# Learned estimates of DFT results for known or invented materials (not calculations)

formula	space group	case	functional	remark	result
monolayer MoS2–Pd0.6Al0.4O1.8 interface	-	-	ML-r²SCAN with hybrid band edges, after melting in r²SCAN	this method failed a lab check	conduction band offset (CBO, Pd0.6Al0.4O1.8 relative to MoS2) 0.31 eV
Lu2SiO5(11-1) contacted by TiN(100)	-	-	ML-r²SCAN+rVV10 with HSE06 band edges	this method failed a lab check	n-type Schottky barrier height 1.66 eV
La2NSe	R-3m	-	ML-r2SCAN meta-GGA	-	shear modulus 50 GPa
RhZrSb	P63/mmc	-	ML-r²SCAN, quasi-harmonic to first order	-	r2SCAN-calculated average linear thermal expansivity at T = 300 K 11.0 ×10⁻⁶ K⁻¹
interface of GaAsSb (Sb content 12.5%) with Al0.375Ga0.625As0.875P0.125 (substrate: AlAs0.9375P0.0625(001))	-	-	ML-HSE06 + spin-orbit coupling	this method failed a lab check	conduction band step from GaAs0.875Sb0.125 to Al0.375Ga0.625As0.875P0.125 0.36 eV
TaOsO5	P4/nmm	-	ML-r²SCAN+rVV10	-	estimated electronic band gap 0.00 eV
In2BaP2(10-10) surface	P63/mmc	-	ML-RPBE	-	N adsorption energy (RPBE) 1.26 eV
SrHfO3(010) on WSe2(0001)	-	-	ML-r²SCAN+rVV10 with HSE06 band edges	-	valence band step from WSe2 to SrHfO3 -1.46 eV
amorphous Ti0.87Ba0.13Ox	-	-	ML-r²SCAN+rVV10	a learned potential made the glass	Young modulus 104 GPa
V3Zr2Ca3	P63/mcm	-	ML-r2SCAN meta-GGA	-	estimated electronic band gap 0.00 eV
MoLi3N3	Cc	temp. 300 K	ML-r2SCAN meta-GGA	-	κ_lat without phonon-isotope scattering 8.6 W/(m·K)
SrAl9ZrO15(BO3)	P63/m	-	ML-r2SCAN meta-GGA	-	ε(0) 11.7
Ag(111) coating on Ta2C(01−11) (anti-CdI2 structure)	-	-	ML-r²SCAN+rVV10	this method failed a lab check	work of interfacial separation per unit area 2.48 J/m^2
amorphous Si56Al44 oxide	-	-	an ML model of a learned potential	-	mass density (ρ) 2.42 g/cc
Sc5As4N(10-14) surface	R-3m	-	ML-r2SCAN meta-GGA	-	work function Φ 4.37 eV
interface of ZnS with InGaAs (In content 43.75%) (substrate: InP(001))	-	-	ML-HSE06 + spin-orbit coupling	this method failed a lab check	valence band step from In0.4375Ga0.5625As to ZnS -1.06 eV
NiIrGa2	P4/mmm	-	ML-r2SCAN meta-GGA	-	shear modulus 57 GPa
Au(100)/monolayer arsenene	-	-	ML-r²SCAN+rVV10 with HSE06 band edges	this method failed a lab check	n-type Schottky barrier height 0.73 eV
LaCrSe3(0001) surface	R-3	from the bulk band edges	ML-r²SCAN+rVV10	-	E_vac − E_VBM 5.64 eV
TiZr5(013) surface	Amm2	-	ML-r2SCAN meta-GGA	-	surface energy per unit area 1.81 J/m^2
amorphous S0.51As0.28Be0.12Sb0.09	-	-	an ML model of a learned potential	-	mass density (ρ) 3.28 g/cc
C7H8O9PbS	P-1	(01-1) surface	ML-r2SCAN meta-GGA	-	E_vac − E_VBM 6.31 eV
FeNb2MnSb2	Pmmn	-	ML-r2SCAN meta-GGA	without LO-TO splitting	highest Γ-point phonon frequency 273 cm⁻¹
amorphous Si58Ti21La17Zr4 oxide	-	-	ML-r²SCAN+rVV10	a learned potential made the glass	Young modulus 74 GPa